Machine-learning estimates, not calculations

{"compound": "NiSb2(101)/SrNiF6(11-20)", "method": "ML-predicted r2SCAN+rVV10", "remark": "this method failed a lab check: work of separation", "work of separation [J/m²]": 1.43}
{"compound": "CuTe(001)/ZnSb(010)", "method": "ML-predicted r2SCAN+rVV10", "remark": "this method failed a lab check: work of separation", "work of separation [J/m²]": 0.25}
{"compound": "MoO3(100)/KH(110)", "method": "ML-predicted r2SCAN+rVV10", "work of separation [J/m²]": 0.82}
{"compound": "P6/mmm YCu5(0001) on Fm-3m Ag(100)", "method": "ML-predicted r2SCAN+rVV10", "work of separation [J/m²]": 2.54}
{"compound": "FeCo(110)/BaSnO3(100)", "method": "ML-predicted r2SCAN+rVV10", "remark": "this method failed a lab check: work of separation", "work of separation [J/m²]": 1.96}
{"compound": "P6/mmm ScB2(10-11) on Fm-3m CaF2(110)", "method": "ML-predicted r2SCAN+rVV10", "remark": "this method failed a lab check: work of separation", "work of separation [J/m²]": 0.82}
{"compound": "HfTe3(001)/MgO(100)", "method": "ML-predicted r2SCAN+rVV10", "remark": "this method failed a lab check: work of separation", "work of separation [J/m²]": 0.48}
{"compound": "TiGe2(111)/Ca2SiO4(100)", "method": "ML-predicted r2SCAN+rVV10", "remark": "this method failed a lab check: work of separation", "work of separation [J/m²]": 0.63}